DyAu4In4 in P63/mmc | ML-r²SCAN | rms Fermi velocity ⟨v_F²⟩^(1/2) 7.59 ×10⁵ m/s
Hf3C2Te2 in R-3m | ML-r²SCAN | rms Fermi velocity ⟨v_F²⟩^(1/2) 5.51 ×10⁵ m/s